Estimated by a model fitted to DFT

According to ML-r2SCAN+rVV10, Fdd2 Y3Ge5(001) on P21/c Pd7Se2(001) has a work of separation of 2.76 J/m².

At the ML-r2SCAN+rVV10 level, fcc Au (110) deposited on monoclinic BiS2 (10-1) (remark: this method failed a lab check: work of separation) shows a work of separation of 1.19 J/m².

At the ML-r2SCAN+rVV10 level, orthorhombic Nb3B4 (001) deposited on hexagonal Nb3S4 (10-10) shows a work of separation of 2.89 J/m².

According to ML-r2SCAN+rVV10, tetragonal MnIr (101) deposited on tetragonal NbPd3 (001) has a work of separation of 4.52 J/m².